Output of a DFT surrogate for materials that may not exist:

When β-Ga2O3(-201) with a Eu overlayer is calculated with ML-r²SCAN, the specific interface energy γi is -5.6 J m-2. When TaPd2 on AlGaAs2(110) is calculated with ML-r²SCAN, the specific interface energy γi is 0.7 J m-2.